Machine-learning estimates for known or invented materials (not simulated directly).

With ML-r2SCAN+U and HSE06, we obtain for NH4NiMnP2O7·3H2O [Cc] a high-frequency dielectric constant of 2.5. With ML-DD-r2SCANH with spin-orbit coupling, we obtain for SrLu2O4 [Cmcm] a predicted energy gap of 5.8 eV. With ML-r2SCAN and r2SCAN+rVV10, we obtain for NaFe2(PO4)2(OH)·4H2O [Pba2] a high-frequency dielectric constant of 2.9. With ML-r2SCAN and HSE06, we obtain for Ta7FeO19 [P-6c2] a static k value of 42. Calculations on the (130) face of ZnSc3Si5 [Cmcm] with ML-r2SCAN yield a surface energy per unit area of 1.1 J m-2. With ML-r2SCAN, we obtain for PdRh2Sb [I4/mmm] a predicted energy gap of 0.0 eV. With ML-r2SCAN+rVV10, we obtain for LaTePtO5F [C2/m] a predicted energy gap of 1.8 eV. With ML-r2SCAN+rVV10 with HSE06 band edges, we obtain for Sb(0001)/TiO2-terminated SrTiO3(001) an E_c − E_F at the interface of 1.1 eV. With ML-HSE06, we obtain for KTh2VS6 [P-62m] a high-frequency dielectric constant of 5.4. With ML-r2SCAN, we obtain for C6H8N2O2S [C2] (remark: without LO-TO splitting) a top zone-centre optical mode of 3343 cm^-1. Calculations on MgS0.3125Se0.6875/InAs0.8125Sb0.1875 on GaSb(110) with ML-HSE06 + spin-orbit coupling (remark: this method failed a lab check) yield a conduction band offset (InAs0.8125Sb0.1875 relative to MgS0.3125Se0.6875) of -1.1 eV. Calculations on ZnCa3GeO6 [R-3c] with ML-r2SCAN+U and HSE06 yield a high-frequency dielectric constant of 3.6. Calculations on Ba4Si20PIr4Pd5 [P-6m2] with ML-r2SCAN yield a predicted energy gap of 0.0 eV. With ML-r2SCAN+rVV10, we obtain for Ca2As3 [P2/c] (at a temperature of 300 K) a lattice thermal conductivity κ_pure of isotopically pure material of 2.7 W m⁻¹ K⁻¹. Calculations on W4Ti3B8 [P4_2mc] with ML-r2SCAN yield a rigidity modulus of 237 GPa. With ML-r2SCAN, we obtain for GdCs3Sb2O6 [P-3m1] a compression modulus of 42 GPa.